Surrogate-model predictions for materials that may not exist (not calculations):

[an ML model of the study of a defect (r²SCAN, against HSE06's band edges)] ordered Hf0.5Ti0.5O2 (P-1, triclinic), interstitial sulfur atom (S_{i}) (remark: further charges may be stable): defect formation energy for a midgap Fermi level, minimized over the allowed atomic chemical potentials = 4.18 eV